Q: What does ML-r2SCAN meta-GGA give for HfNiP2 [R-3m]?
A: The maximum ρλ over the transport axes is 23.9 ×10⁻¹⁶ Ω m².